Estimated by a model fitted to DFT

trigonal Ta<sub>2</sub>N(0001) on top of cubic TiIr<sub>3</sub>(100) was studied in ML-predicted r²SCAN+rVV10, where its work of separation W<sub>sep</sub> equals 7.18 J/m^2. P6422 TaSi2(10-10) on I4/mcm Ta2Ni(101) was studied in ML-predicted r²SCAN+rVV10, where its work of separation W<sub>sep</sub> equals 4.97 J/m^2. Within ML-predicted r²SCAN+rVV10, trigonal Ag<sub>2</sub>F(01-11) on top of cubic ZnSe(110) (remark: this method failed a lab check: work of separation) is found to have a work of separation W<sub>sep</sub> of 0.76 J/m^2. C2/m TaSb2(001) on Pm-3m MgPd(110) was studied in ML-predicted r²SCAN+rVV10, where its work of separation W<sub>sep</sub> equals 2.39 J/m^2. I4/mmm Y2BiO2(103) on Pm-3m LaCd(100) was studied in ML-predicted r²SCAN+rVV10, where its work of separation W<sub>sep</sub> equals 1.62 J/m^2. orthorhombic CaAg(010) on top of orthorhombic PtSi(100) was studied in ML-predicted r²SCAN+rVV10, where its work of separation W<sub>sep</sub> equals 2.47 J/m^2. Within ML-predicted r²SCAN+rVV10, tetragonal CuAu(101) on top of cubic NbIr<sub>3</sub>(100) is found to have a work of separation W<sub>sep</sub> of 3.86 J/m^2. cubic Li(100) on top of TaN(10-11) [P-62m] was studied in ML-predicted r²SCAN+rVV10, where its work of separation W<sub>sep</sub> equals 2.18 J/m^2. cubic YbIn(110) on top of cubic Rh(110) was studied in ML-predicted r²SCAN+rVV10, where its work of separation W<sub>sep</sub> equals 3.93 J/m^2. P21/m HfS3(001) on Imma BaPbO3(100) was studied in ML-predicted r²SCAN+rVV10, where its work of separation W<sub>sep</sub> equals 0.7 J/m^2. cubic ScPd<sub>3</sub>(111) on top of hexagonal WN(0001) was studied in ML-predicted r²SCAN+rVV10, where its work of separation W<sub>sep</sub> equals 5.01 J/m^2. hexagonal Ru(10-10) on top of hexagonal NdGa<sub>2</sub>(10-11) was studied in ML-predicted r²SCAN+rVV10, where its work of separation W<sub>sep</sub> equals 4.02 J/m^2. hexagonal Nd(0001) on top of cubic CeO<sub>2</sub>(111) was studied in ML-predicted r²SCAN+rVV10 (remark: this method failed a lab check: work of separation), where its work of separation W<sub>sep</sub> equals 2.58 J/m^2. Within ML-predicted r²SCAN+rVV10, tetragonal BaTiO<sub>3</sub>(100) on top of orthorhombic RuAl<sub>2</sub>(111) is found to have a work of separation W<sub>sep</sub> of 2.01 J/m^2. cubic ZrC(100) on top of rhombohedral KLaTe<sub>2</sub>(0001) was studied in ML-predicted r²SCAN+rVV10 (remark: this method failed a lab check: work of separation), where its work of separation W<sub>sep</sub> equals 0.25 J/m^2. Within ML-predicted r²SCAN+rVV10, tetragonal Nb<sub>4</sub>O<sub>5</sub>(100) on top of cubic TiRu(100) is found to have a work of separation W<sub>sep</sub> of 4.04 J/m^2. Within ML-predicted r²SCAN+rVV10, Fm-3m Ag(100) on P63/mmc Ti3Al(10-10) is found to have a work of separation W<sub>sep</sub> of 2.92 J/m^2. Within ML-predicted r²SCAN+rVV10, Fd-3m SrPd2(100) on Fm-3m HoN(100) (remark: this method failed a lab check: work of separation) is found to have a work of separation W<sub>sep</sub> of 1.48 J/m^2. Within ML-predicted r²SCAN+rVV10, tetragonal W<sub>2</sub>B(211) on top of tetragonal Ba<sub>2</sub>SnO<sub>4</sub>(001) (remark: this method failed a lab check: work of separation) is found to have a work of separation W<sub>sep</sub> of 1.41 J/m^2. Within ML-predicted r²SCAN+rVV10, the RuAl(110)–rock salt-structured NaF(001) interface (remark: this method failed a lab check: a work of adhesion's change between two substrates) is found to have a work of separation W<sub>sep</sub> of 0.36 J/m^2. cubic LaRu<sub>2</sub>(100) on top of cubic SrMg(100) was studied in ML-predicted r²SCAN+rVV10, where its work of separation W<sub>sep</sub> equals 2.36 J/m^2. Within ML-predicted r²SCAN+rVV10, cubic LaPt<sub>2</sub>(110) on top of cubic ZnSe(100) (remark: this method failed a lab check: work of separation) is found to have a work of separation W<sub>sep</sub> of 1.49 J/m^2. cubic ZrIr<sub>3</sub>(100) on top of tetragonal WB(112) was studied in ML-predicted r²SCAN+rVV10, where its work of separation W<sub>sep</sub> equals 5.23 J/m^2. trigonal TiTe<sub>2</sub>(0001) on top of cubic GaN(100) was studied in ML-predicted r²SCAN+rVV10 (remark: this method failed a lab check: work of separation), where its work of separation W<sub>sep</sub> equals 0.65 J/m^2.